Q: What does ML-r2SCAN meta-GGA give for crystalline Mo₃VC₄ in contact with amorphous HfO₂ (remark: a learned potential made the glass; this method failed a lab check)?
A: The eWF is 4.41 eV.

Task: estimate the ML-r2SCAN meta-GGA result for Mg₃Mo in contact with amorphous HfO₂ (remark: a learned potential made the glass; this method failed a lab check).
Answer: eWF 3.30 eV

Q: What does ML-r2SCAN meta-GGA give for Zr₃Ba in contact with amorphous HfO₂, with 7 interfacial O atoms per nm² (remark: a learned potential made the glass; this method failed a lab check)?
A: The eWF is 3.26 eV.

Q: What does ML-r2SCAN meta-GGA give for largely disordered AlCu in contact with amorphous ZrO₂ (remark: a learned potential made the glass; this method failed a lab check)?
A: The eWF is 3.67 eV.